Estimates, from a fitted model

Note that the room-temperature ML-estimated room-temperature thermal conductivity of CoBr is 7.6 W/(m K).